Q: What does ML-HSE06 + spin-orbit coupling give for In0.5625Ga0.4375As/Al0.8125Ga0.1875P on InP(001) (remark: this method failed a lab check)?
A: The conduction band offset (second layer relative to the first layer) is 0.33 eV.